We used a machine-learned model to estimate what the named method would give for every value below; these are not calculations or measurements. Some random noise has been added.

For a system consisting of interstitial C next to interstitial Fe in BN (F-43m), the surrogate HSE06 complex binding energy (neutral defects, positive = bound) is 4.10 eV.
Method: surrogate r2SCAN; property: segregation energy (negative when the best interface site is more stable than a site inside the semiconductor); structure: an interstitial tungsten atom at the junction of Y3Si5 and SiGe (001) (remark: an idealized interface); value: -1.8 eV.
In this work, the work of separation after relaxation for CuPd (110) bonded to delafossite-structured PtCoO2 (01-12) with 0.12 ML of oxygen in between (remark: not checked against measurements) at the surrogate r2SCAN level is 1.3 J/m2.
Entry for the titanium nitride (001)/C-terminated ζ-Fe2N-structured ditungsten carbide (110) junction incorporating a sheet density of 6.3e14 nitrogen atoms per cm² (remark: not checked against measurements): surrogate r2SCAN relaxed work of adhesion = about 0.9 J/m2.
For a system consisting of interstitial Cu next to interstitial Mn in ceria (CeO2) (Fm-3m), the surrogate HSE06 E_b for neutral defects (energy released on pairing) is about 0.6 eV.
If you need the binding energy (separated minus paired, all defects neutral) for the Cl_S substitutional defect with a single phosphorus atom replacing W as its nearest neighbour in ML tungsten disulfide, surrogate HSE06 gives 3.0 eV.
At the surrogate r2SCAN level, the relaxed film-substrate work of separation for titanium nitride (001)/C-terminated ζ-Fe2N-structured ditungsten carbide (110) with an amount of nitrogen equivalent to 1/4 ML between film and substrate (remark: not checked against measurements) is about 1.03 J/m2.
